Task: estimate the ML-r2SCAN result for a (11-25)-oriented W5Ge6 surface [P63/mcm].
Answer: surface energy γ 1.53 J/m2

Task: estimate the ML model of the study of adsorption in HSE06+D4 (starting from r²SCAN's structures) result for the (101) surface of Zr2Al10CoCu3 [Pm].
Answer: E_ads(H) from HSE06+D4 -0.80 eV

Q: What does ML-r2SCAN give for LiInSnO4 [P4122] (at 300 K)?
A: The κL (isotopically pure) is 8.1 W/(m K).

Task: estimate the ML-r²SCAN+rVV10 with HSE06 band edges result for the silicon vacancy in Nb2SiTe4 [P21/c] (remark: further charges may be stable).
Answer: (-1/0) defect level above the top of the valence band 0.11 eV

Task: estimate the ML-r²SCAN+U result for the interchange of one Au atom and one Cr atom in Au3Cr7O12 [P63/mcm] (charge: 0).
Answer: energy cost of swapping two nearby atoms 3.97 eV

Task: estimate the ML-r²SCAN+rVV10 result for C17H15BrS [C2].
Answer: CBM effective mass 5.0 m₀

Task: estimate the ML-r²SCAN with HSE06's shift result for a-SnO2–Ga2O3–ZnO (78.4 mol% SnO2, 13.6 mol% Ga2O3, 8 mol% ZnO) (remark: a learned potential made the glass; this method failed a lab check).
Answer: estimated Tauc gap 2.32 eV

Q: What does ML-r²SCAN with HSE06 band edges give for the Ba/ZnO(10-10) metal-semiconductor junction (remark: this method failed a lab check)?
A: The electron Schottky barrier is -0.28 eV.

Q: What does ML-r2SCAN give for Co3Rh2Se8 [C2/m]?
A: The estimated energy band gap is 0.00 eV.

Task: estimate the ML-r²SCAN with HSE06 band edges result for the NbZn3/β-Ga2O3(-201) metal-semiconductor junction (remark: this method failed a lab check).
Answer: electron Schottky barrier 0.38 eV

Task: estimate the ML-r2SCAN result for Zr8Al2B3N3 [P-3m1].
Answer: Drude plasma frequency 2.66 eV

Task: estimate the ML-r2SCAN result for the (10-14) surface of HgI [R-3m].
Answer: ionisation energy 6.04 eV

Q: What does ML-r²SCAN+rVV10 with HSE06 band edges give for a film of CaTe(100) [Fm-3m] on ScNbO4(010) [P2/c]?
A: The VBM of the film relative to the substrate is 3.73 eV.

Task: estimate the ML-r²SCAN+rVV10 result for Pm-3m SrZrO3(110) on I4/mcm FeSn2(110) (remark: this method failed a lab check).
Answer: ideal work of separation (W_sep) 1.11 J/m2

Task: estimate the ML-r2SCAN result for a (011)-oriented V3RhP surface [Cmcm].
Answer: work function Φ 4.15 eV

Q: What does ML-HSE06 + spin-orbit coupling give for the Cd0.375Hg0.625S–MgS heterointerface on GaAs(001) (remark: this method failed a lab check)?
A: The CBM of the second layer relative to the first layer is 1.72 eV.

Task: estimate the ML-r2SCAN result for Fe and Nb on each other's sites in Nb7Fe6 [R-3m] (charge: 0).
Answer: energy cost of swapping two nearby atoms 0.37 eV

Q: What does ML-r²SCAN+rVV10 give for the (0001) surface of HfFeO3 [R-3]?
A: The ionisation energy is 3.77 eV.

Task: estimate the ML-r²SCAN+rVV10 with HSE06 band edges result for the RhTe(10-11) [P63/mmc]/NaNO3(11-20) [R-3c] interface (remark: this method failed a lab check).
Answer: electron Schottky barrier 1.46 eV

Task: estimate the ML-r2SCAN result for SrCu2P3 [Pmmm].
Answer: bulk modulus B0 83 GPa

Q: What does ML-r²SCAN+rVV10 give for Cd9H10Br4O2 [P-1]?
A: The mh is 1.72 m₀.

Task: estimate the ML-r²SCAN with HSE06 band edges result for boron incorporated on the carbon sublattice in C3H7N2NaO5 [P212121] (remark: further charges may be stable).
Answer: (0/+1) defect level above the top of the valence band 1.13 eV

Task: estimate the ML-r2SCAN result for the TaNi2Ga/CdTe(001) metal-semiconductor junction.
Answer: energy per unit interface area 0.92 J/m2

Task: estimate the ML-r2SCAN result for InGa3Al [C2/m].
Answer: elastic shear modulus 13.5 GPa

Q: What does an ML model of a learned potential give for a-Si61Sb29S10?
A: The ρ_mass is 4.16 g/cm^3.

Task: estimate the ML-r2SCAN result for Mn2NbSi [Fm-3m].
Answer: ΔEf -0.22 eV per atom

Task: estimate the ML-r2SCAN result for PtTa on amorphous HfO2 with 4.5 O/nm² between them (remark: a learned potential made the glass).
Answer: work of separation W_sep without relaxation 3.61 J/m2

Q: What does ML-r2SCAN give for Mn in Pt at 900 K?
A: The intergranular segregation free energy is 0.09 eV.

Q: What does ML-r²SCAN+rVV10 give for KNaLaAg(BO3)2 [P21/c]?
A: The estimated energy band gap is 3.06 eV.

Task: estimate the ML-r2SCAN result for the neutral nitrogen vacancy in dimolybdenum nitride [Fd-3m] (N-rich).
Answer: E_form 1.35 eV

Task: estimate the ML-RPBE result for the (101) surface of YMnO3 [P21].
Answer: RPBE Ead(CO) -0.46 eV

Q: What does ML-r2SCAN give for the (110) surface of MgS2 [Pa-3] (from the bulk band edges)?
A: The ionisation energy is 6.00 eV.